Machine-learning estimates, not calculations

[ML-predicted HSE06] La2O3, +1 state of the interstitial I atom, hexagonal: migration barrier = 0.99 eV